Machine-learning estimates, not calculations

- Ni(111) coating on CaO(001): ML-estimated r2SCAN+rVV10 (remark: this method failed a lab check: a work of adhesion's change between two substrates) W_sep 1.07 J/m2
- orthorhombic GdScO3(100) grown on cubic Cu3NbS4(110): ML-estimated r2SCAN+rVV10 W_sep 1.18 J/m2